Calculated results with some random noise added

crystal, space group, case, theory, remark, result
HfO2, Pca21, Sc on Hf's site, approximate HSE, -, (1−/0) thermodynamic transition level above the valence band edge 0.82 eV
rhombohedral LiTaO3, No. 161, "O-vacancy-assisted migration of O-site N, rhombohedral, q = +1", approximate r²SCAN, -, barrier to migration along the (0 0 1) plane 2.53 eV
wurtzite GaN, No. 186, As_N-P_N, approximate HSE, -, E_bind for As_N (q = +1) + P_N (q = +1) -> (As_N–P_N) (q = +2) (isolated defects minus complex) 1.11 eV
cubic Sc2O3, -, F_O-N_O, approximate HSE, -, (2−/1−) thermodynamic transition level above the valence band edge 5.71 eV
rutile SnO2, P42/mnm, Ga on Sn's site next to In on Sn's site, approximate HSE, -, E_bind for EF at the CBM (isolated defects minus complex) -0.62 eV
cubic ZnSe, No. 216, "Ru interstitial migration, zinc-blende, q = +2", approximate r²SCAN, "The program warned of excitonic_instability at the lowest form or on the highest hop, so an electronic state may not be the lowest; At the highest saddle the closed shell isn't the lowest electronic state; If the spin changes on the way, to 2 unpaired electrons, the barrier in r2SCAN in the smaller cell could be as low as 1.50 eV; If the spin changes on the way, to 4 unpaired electrons, the barrier in r2SCAN could be as low as 1.34 eV", 3D migration barrier 2.36 eV
alpha-quartz SiO2, No. 154, C_Si-Hf_Si, approximate HSE, C_Si–Hf_Si can rearrange into a lower defect, E_bind for C_Si (q = +1) + Hf_Si (q = 0) -> (C_Si–Hf_Si) (q = +1) (isolated defects minus complex) 0.91 eV
cuprite (Cu2O), -, Zn_Cu-V_O, approximate HSE, -, E_bind for EF at the VBM (isolated defects minus complex) 0.11 eV
cubic CdTe, No. 216, "Cd-vacancy-assisted migration of Cd-site Si, zinc-blende, q = 0", approximate r²SCAN, -, 3D migration barrier 2.04 eV
2H-WS2, -, V_W-V_W, approximate HSE, the host may rearrange around v_W–v_W(-1), (1−/0) thermodynamic transition level below the conduction band edge 1.17 eV
zincblende BAs, -, point defect H_i, approximate HSE, -, (1−/0) thermodynamic transition level above the valence band edge 0.66 eV
monoclinic ZrO2, -, N_O-Sr_Zr, approximate HSE, N_O–Sr_Zr(0) has rearranged away from the named sites; the host may rearrange around N_O–Sr_Zr(0), (0/2+) thermodynamic transition level above the valence band edge 1.77 eV
4H-SiC, No. 186, Cl_C-P_Si, approximate HSE, Cl_C–P_Si(+4) may not be converged, (3+/4+) thermodynamic transition level above the valence band edge 0.24 eV
h-BN, No. 194, Al_B-O_N, approximate HSE, -, E_bind for Al_B (q = 0) + O_N (q = 0) -> (Al_B–O_N) (q = 0) (isolated defects minus complex) 1.78 eV
monoclinic HfZrO4, No. 7, "V_Zr-H_i, an ordered alloy", approximate HSE, the host may rearrange around v_Zr–H_i(0); v_Zr(0) can rearrange into a lower defect; the host may rearrange around v_Zr(0); v_Zr can rearrange into a lower defect, E_bind for neutral defects (isolated defects minus complex) 5.34 eV
hafnon (HfSiO4), -, Ti_Hf-V_O, approximate HSE, -, E_bind for Ti_Hf (q = -2) + V_O (q = 0) -> (Ti_Hf–V_O) (q = -2) (isolated defects minus complex) 0.84 eV
β-Si3N4, P63/m, C on Si's site next to a vacancy of Si, approximate HSE, the host may rearrange around C_Si–v_Si(-2); C_Si–v_Si(-4) may not be converged; C_Si–v_Si can rearrange into a lower defect, (4−/2−) thermodynamic transition level above the valence band edge 3.33 eV
sapphire (Al2O3), -, C_O-Zr_Al, approximate HSE, C_O–Zr_Al(-2) is lower with its parts further apart; C_O–Zr_Al(-2) has rearranged away from the named sites; the host may rearrange around C_O–Zr_Al(-2); C_O–Zr_Al(-3) has rearranged away from the named sites; the host may rearrange around C_O–Zr_Al(-3), (3−/2−) thermodynamic transition level above the valence band edge 8.07 eV
beta-Ga2O3, No. 12, Zr_Ga-V_O, approximate HSE, Zr_Ga–v_O(+3) has rearranged away from the named sites, (1+/3+) thermodynamic transition level above the valence band edge 2.81 eV
α-Ge, -, As_Ge-O_i, approximate HSE, -, E_bind for neutral defects (isolated defects minus complex) -0.03 eV
CuAu-type InGaAs2, -, "S_As-V_Ga, an ordered alloy", approximate HSE, S_As–v_Ga(0) may not be converged, (1−/0) thermodynamic transition level above the valence band edge 0.17 eV
cubic ZnTe, No. 216, "Zn-vacancy-assisted migration of Zn-site Mg, zinc-blende, q = -2", approximate HSE, -, 3D migration barrier 1.34 eV
wurtzite AlN, -, B_Al-V_Al, approximate HSE, B_Al–v_Al can rearrange into a lower defect, (2−/1−) thermodynamic transition level above the valence band edge 2.45 eV
cubic SiGe, No. 216, "vanadium interstitial migration, ordered zinc-blende, q = 0, unpaired electrons: 1", approximate HSE, "If the spin changes on the way, to 5 unpaired electrons, the barrier in r2SCAN could be as low as 0.89 eV; If the spin changes on the way, to 5 unpaired electrons, the barrier in HSE06 could be as low as 0.68 eV; If the spin changes on the way, to 3 unpaired electrons, the barrier in r2SCAN could be as low as 1.07 eV; If the spin changes on the way, to 3 unpaired electrons, the barrier in HSE06 could be as low as 0.86 eV", 3D migration barrier 1.19 eV